* Ta9Mn2MoAu27O5 (space group P3m1): ML-r²SCAN+U density of states at the Fermi energy 0.347 per eV per atom
* Y₂Ni₆GaB (space group R3̄m, No. 166): ML-r2SCAN meta-GGA density of states at the Fermi energy 0.479 per eV per atom
* Ca6Si5N2 (space group Pmmn): ML-r2SCAN meta-GGA density of states at the Fermi energy 0.137 per eV per atom
* SrScCuIn (space group P1, No. 1): ML-r2SCAN meta-GGA density of states at the Fermi energy 0.603 per eV per atom
* Y₂AuAl (space group P312, No. 149): ML-r2SCAN meta-GGA density of states at the Fermi energy 0.565 per eV per atom
* Li₆Pd₂Si (space group R3̄m, No. 166): ML-r2SCAN meta-GGA density of states at the Fermi energy 0.249 per eV per atom
* BaRh4As12 (space group Im-3): ML-r2SCAN meta-GGA density of states at the Fermi energy 0.488 per eV per atom
* CeCo2Ge2 (space group I4/mmm): ML-r2SCAN meta-GGA density of states at the Fermi energy 0.77 per eV per atom
* Mg₇Cu₁₁Ag₃W₁₄ (space group P4/mmm, No. 123): ML-r2SCAN meta-GGA density of states at the Fermi energy 0.348 per eV per atom
* Pr₂CuGe₂ (space group P2/m, No. 10): ML-r2SCAN meta-GGA density of states at the Fermi energy 0.422 per eV per atom
* PdPtIn₆ (space group P4/mmm, No. 123): ML-r2SCAN meta-GGA density of states at the Fermi energy 0.364 per eV per atom
* ScNiNbAu (space group F-43m): ML-r2SCAN meta-GGA density of states at the Fermi energy 0.90 per eV per atom